A fitted model's guesses for known or invented materials

With ML-r²SCAN+rVV10, we obtain for amorphous Y58Mg42 oxide (remark: a learned potential made the glass) a density (d) of 4.43 g cm⁻³.
Calculations on amorphous Fe80P13Si7 with ML-r2SCAN (remark: a learned potential made the glass) yield a density (d) of 7.10 g cm⁻³.
Calculations on amorphous 46Al2O3–43.8TiO2–10.2SrO (mol%) with ML-r²SCAN+rVV10 (remark: a learned potential made the glass) yield a density (d) of 3.52 g cm⁻³.
Calculations on amorphous 55Nb2O5–45TiO2 (mol%) with ML-r²SCAN+rVV10 (remark: a learned potential made the glass) yield a density (d) of 4.21 g cm⁻³.
Calculations on amorphous 65Al2O3–29.1Lu2O3–5.8TiO2 (mol%) with ML-r²SCAN+rVV10 (remark: a learned potential made the glass) yield a density (d) of 5.32 g cm⁻³.
With ML-r²SCAN+rVV10, we obtain for amorphous 58SiO2–29TiO2–13CaO (mol%) (remark: a learned potential made the glass) a density (d) of 2.75 g cm⁻³.
Calculations on amorphous 32.5P2O5–53ZnO–14.6HfO2 (mol%) with ML-r²SCAN+rVV10 (remark: a learned potential made the glass) yield a density (d) of 4.18 g cm⁻³.
Calculations on amorphous Fe54Co38Zr8 with ML-r2SCAN (remark: a learned potential made the glass) yield a density (d) of 7.97 g cm⁻³.
With ML-r²SCAN+rVV10, we obtain for amorphous 66.3HfO2–31.6ZrO2–2Bi2O3 (mol%) (remark: a learned potential made the glass) a density (d) of 8.26 g cm⁻³.
With ML-r2SCAN, we obtain for amorphous Fe44B44N12 (remark: a learned potential made the glass) a density (d) of 6.15 g cm⁻³.
With ML-r²SCAN+rVV10, we obtain for amorphous 43SnO2–30SiO2–27ZnO (mol%) (remark: a learned potential made the glass) a density (d) of 5.00 g cm⁻³.
Calculations on amorphous Hf0.71Mg0.14Si0.08Ga0.07O1.217N0.406 with ML-r²SCAN+rVV10 (remark: a learned potential made the glass) yield a density (d) of 8.34 g cm⁻³.
Calculations on amorphous Sb31S58Se11 with ML-r²SCAN+rVV10 (remark: a learned potential made the glass) yield a density (d) of 3.96 g cm⁻³.
Calculations on amorphous Si48P21B16Zr15 oxide with ML-r²SCAN+rVV10 (remark: a learned potential made the glass) yield a density (d) of 2.64 g cm⁻³.
With ML-r²SCAN+rVV10, we obtain for amorphous 61Al2O3-39Ga2O3 (mol%) (remark: a learned potential made the glass) a density (d) of 4.00 g cm⁻³.
Calculations on amorphous Si89La11 oxynitride with 64% N with ML-r²SCAN+rVV10 (remark: a learned potential made the glass) yield a density (d) of 3.38 g cm⁻³.